Machine-learning estimates, not calculations

{"compound": "HfZrO4", "space_group": "Pc", "system": "Mn on Zr's site next to Ti on Zr's site, an ordered alloy", "method": "surrogate HSE06", "E_bind (E_F at the CBM, positive if bound) [eV]": -0.75}
{"compound": "low quartz (silicon dioxide)", "system": "lithium-oxygen pair (Li_i–O_i)", "method": "ML-estimated HSE06", "E_bind (Li_i^{+} + O_i^{2-} -> (Li_i-O_i)^{-}, positive if bound) [eV]": 3.05}
{"compound": "silicon-I", "system": "boron-sulfur pair (B_Si–S_Si)", "method": "estimated HSE06", "E_bind (B_Si^{-} + S_Si^{2+} -> (B_Si-S_Si)^{+}, positive if bound) [eV]": 0.8}
{"compound": "monoclinic zirconium dioxide", "system": "gallium-selenium pair (Ga_Zr–Se_O)", "method": "ML-HSE06", "E_bind (Ga_Zr^{-} + Se_O^{4+} -> (Ga_Zr-Se_O)^{3+}, positive if bound) [eV]": 2.57}
{"compound": "4H-silicon carbide", "space_group": "P63mc", "system": "aluminum-beryllium pair (Al_C–Be_Si)", "method": "surrogate HSE06", "E_bind (neutral pair from neutral constituents, positive if bound) [eV]": 3.19}
{"compound": "cubic Y2O3", "space_group": "Ia-3", "system": "C on Y's site next to Ca on Y's site", "method": "estimated HSE06", "E_bind (C_Y^{2+} + Ca_Y^{-} -> (C_Y-Ca_Y)^{+}, positive if bound) [eV]": 1}
{"compound": "α-aluminum oxide", "space_group": "R-3c", "system": "hydrogen-potassium pair (H_i–K_i)", "method": "ML-HSE06", "E_bind (H_i^{+} + K_i^{+} -> (H_i-K_i)^{2+}, positive if bound) [eV]": -0.1}
{"compound": "wurtzite GaN", "space_group": "P63mc", "system": "Na on Ga's site next to interstitial Ga", "method": "surrogate HSE06", "E_bind (Na_Ga^{2-} + Ga_i^{3+} -> (Na_Ga-Ga_i)^{+}, positive if bound) [eV]": 4.83}
{"compound": "beta-gallium(III) oxide", "system": "carbon-vacancy pair (C_O–v_Ga)", "method": "estimated HSE06", "E_bind (C_O^{4+} + v_Ga^{0} -> (C_O-v_Ga)^{4+}, positive if bound) [eV]": 7.1}
{"compound": "m-hafnia", "system": "arsenic-tin pair (As_Hf–Sn_Hf)", "method": "surrogate HSE06", "E_bind (Fermi level at the host's own trapped hole's level, positive if bound) [eV]": 0.14}
{"compound": "rocksalt magnesia", "system": "carbon-potassium pair (C_O–K_Mg)", "method": "ML-HSE06", "E_bind (C_O^{6+} + K_Mg^{-} -> (C_O-K_Mg)^{5+}, positive if bound) [eV]": 4.56}
{"compound": "ZB gallium(III) arsenide", "system": "silicon-tellurium pair (Si_As–Te_As)", "method": "estimated HSE06", "E_bind (neutral pair from neutral constituents, positive if bound) [eV]": 1.63}